Surrogate-model predictions

At the estimated HSE06 level, a molybdenum atom occupying a hafnium site paired with sulfur on the oxygen site in monoclinic HfO2 (remark: shallow levels aren't counted) shows a +4/+2 charge-state transition energy above the VBM of 1.43 eV.

At the ML-predicted HSE06 level, barium at a silicon site next to fluorine on the carbon site in 4H-SiC (remark: shallow levels aren't counted) shows an energy of the +3/+2 transition below the conduction band bottom of 2.99 eV.

According to ML-predicted HSE06, the Be_Al-F_O complex in α-Al2O3 (R-3c) (remark: shallow levels aren't counted) has a (+1/0) level measured from the valence band maximum of 0.64 eV.

According to surrogate HSE06, As on O's site next to Mg on Zr's site in HfZrO4 (Pc) (an ordered alloy) (remark: shallow levels aren't counted) has a CBM-referenced depth of ε(-1/-3) of 2.46 eV.